| Crystal | Theory | Remark | Result |
|---|---|---|---|
| double-layer CrAsSe3 | ML-r²SCAN+rVV10 | this method failed a lab check | interfacial work of separation 0.307 J/m^2 |
| crystalline MoNb/amorphous Al2O3 interface | ML-r²SCAN | a learned potential made the glass; this method failed a lab check | EWF 4.11 eV |